Estimated by a model fitted to DFT

ML-predicted r2SCAN+rVV10 predicts that a titanium disilicide (010) [Fddd]/boron arsenide (110) [F-43m] stack (remark: this method failed a lab check: work of separation) has a work of separation of 1.88 J/m². ML-predicted r2SCAN+rVV10 predicts that Imm2 Cu2SnTe3(121) on P-3m1 La2O3(01-11) (remark: this method failed a lab check: work of separation) has a work of separation of 0.75 J/m².